an ML model of a learned potential predicts that a-Ta₀.₄₃Mg₀.₄₁Al₀.₁₆O₁.₇₂₅ has a density ρ of 5.61 g/cm^3.